Surrogate-model predictions

monoclinic HfO$_2$ (P2$_1$/c, #14), complex formed by a substitutional boron impurity at the hafnium site and a substitutional yttrium impurity at the hafnium site; surrogate HSE06; association energy ((B$_\text{Hf}$–Y$_\text{Hf}$)$^{3-}$ formed from B$_\text{Hf}^{2-}$ + Y$_\text{Hf}^{-}$, energy cost of separating the pair): -0.09 eV